# Properties predicted by machine learning (not simulated directly)

compound, space group, method, elastic stiffness constant C33 [GPa]
rhombohedral CaNi2As2O8, "R-3, rhombohedral", ML-r2SCAN+U, 110